# Properties predicted by machine learning for known or invented materials

formula  space group  method  remark  result
crystalline Ta3Pb in contact with SiO2  -  ML-r²SCAN  a learned potential made the glass; this method failed a lab check  metal gate effective work function 4.10 eV
Cr2InS4N  C2  ML-r²SCAN+rVV10  without LO-TO splitting  ω_max(Γ) 718 cm^-1